Neural-network predictions (not first-principles results):

When Ni$_{12}$PrSi$_{6}$ [Imm2] is calculated with ML-r²SCAN (remark: 4f levels left out), the predicted energy gap is 0.00 eV.

We ran ML-HSE06 on Mo$_{3}$Ac$_{2}$O$_{12}$ [Pba2] and found that its electronic part of the relative permittivity (ε$_{el}$) is 3.05.

When the (331) surface of MnAuSb [F-43m] is calculated with ML-r²SCAN, the surface energy is 0.70 J/m².

When ScAlZrS5 [P63mc] is calculated with ML-r2SCAN+rVV10, the predicted energy gap is 1.25 eV.

We ran ML-r²SCAN on amorphous Al52Si34Ti14 oxide (remark: a learned potential made the glass) and found that its formation energy per atom is -3.05 eV/atom.

When La2Bi6Pd9 [C2/m] is calculated with ML-r²SCAN, the compression modulus is 91 GPa.

When a film of layered hexagonal MgMoN$_{2}$(0001) on trigonal MgAl$_{2}$C$_{2}$(0001), coincidence cell 2 is calculated with ML-r2SCAN+rVV10 (remark: this method failed a lab check), the work of separation (WoS) is 1.85 J/m².

When Re7Ge32Os21 [Pm-3m] is calculated with ML-r²SCAN, the compression modulus is 235 GPa.

When Fe$_{3}$Zn$_{4}$Nb$_{2}$Te$_{2}$O$_{19}$ [P$\bar{1}$] is calculated with ML-r2SCAN+U and HSE06, the electronic part of the relative permittivity (ε$_{el}$) is 4.38.

We ran ML-HSE06 + SOC on Si$_{0.0625}$Ge$_{0.9375}$/In$_{0.3125}$Ga$_{0.6875}$As, pseudomorphic on InP(001) (remark: this method failed a lab check) and found that its CBO (second layer relative to the first layer) is -0.11 eV.

We ran an ML model of the study of adsorption in HSE06+D4 (starting from r2SCAN's structures) on the VMnN(101) surface [P4/nmm] and found that its adsorption energy ΔE_O calculated with HSE06+D4 is -1.70 eV.

We ran ML-r2SCAN+rVV10 on IrSF [Pmn2$_{1}$] and found that its m$_{h}$* is 0.77 m₀.

We ran ML-r²SCAN on the Ir$_{2}$As(10$\bar{1}$0) surface [P$\bar{6}$2m] and found that its surface energy is 1.08 J/m².

We ran ML-r²SCAN on WAg$_{4}$Se$_{2}$S$_{2}$ [P$\bar{1}$] and found that its compression modulus is 32.2 GPa.

We ran ML-r²SCAN on AlIn$_{3}$Cu$_{8}$Ti$_{4}$ [Pm$\bar{3}$m] and found that its predicted energy gap is 0.00 eV.

We ran ML-r²SCAN on BiPdBa [I4/mmm] and found that its compression modulus is 41.6 GPa.

When Pt$_{3}$Sn(111)/V-terminated SrVO$_{3}$(001) is calculated with ML-r2SCAN+rVV10 (remark: this method failed a lab check), the interfacial cleavage energy is 1.18 J/m².

We ran ML-r2SCAN with HSE06's shift on amorphous Al75La13Hf12 oxide (remark: a learned potential made the glass; this method failed a lab check) and found that its predicted Tauc-plot optical bandgap is 6.14 eV.

We ran ML-r²SCAN on ReRbF$_{5}$ [C2/c] and found that its m$_{h}$* is 14.4 m₀.

We ran ML-r²SCAN on Sn in Cu at 800 K and found that its Gibbs energy of GB segregation is -0.60 eV.

When amorphous SiO2/HfO2 with an oxide layer of In is calculated with ML-r²SCAN (remark: a learned potential made the glass; this method failed a lab check; the HfO2 is largely crystalline), the ΔVt is -0.168 V.

We ran ML-HSE06 + SOC on GaSb/Al$_{0.5}$Ga$_{0.5}$As$_{0.375}$Sb$_{0.625}$, pseudomorphic on GaAs(001) (remark: this method failed a lab check) and found that its CBO (second layer relative to the first layer) is 0.03 eV.

When B in the Rh matrix (T = 550 K) is calculated with ML-r²SCAN, the Gibbs energy of GB segregation is -1.20 eV.

We ran ML-r²SCAN on amorphous Fe44P27Zr18Hf11 (remark: a learned potential made the glass) and found that its formation energy per atom is -0.52 eV/atom.

We ran ML-r²SCAN on a-Ti$_{0.77}$Mg$_{0.23}$O$_{1.77}$ (remark: a learned potential made the glass) and found that its static relative permittivity is 26.2.

When Ni$_{9}$CoCd$_{2}$Cl$_{8}$F$_{16}$ [C222] is calculated with ML-r2SCAN+U (remark: without LO-TO splitting), the highest-frequency Γ mode without LO–TO splitting is 484 cm⁻¹.

When Ir(111)/BaF$_{2}$(111) is calculated with ML-r2SCAN+rVV10 (remark: this method failed a lab check), the interfacial cleavage energy is 0.58 J/m².

When a film of cubic perovskite RbCaF$_{3}$(110) on cubic NaCl(110) is calculated with ML-r2SCAN+rVV10 (remark: this method failed a lab check), the work of separation (WoS) is 0.73 J/m².

We ran ML-r²SCAN on HfGe2 on α-Ga2O3(0001) and found that its areal energy density of the interface is -2.82 J/m².

When a dilute solid solution of tin in bcc Ca is calculated with ML-r²SCAN, the impurity solution energy relative to its pure element is -1.38 eV.

When a-Ge$_{17}$Si$_{42}$Te$_{41}$ is calculated with ML-r2SCAN+rVV10 (remark: a learned potential made the glass), the density is 4.35 g/cm3.

We ran ML-r²SCAN on GaCo$_{3}$Ge$_{3}$ [P2$_{1}$] and found that its compression modulus is 161 GPa.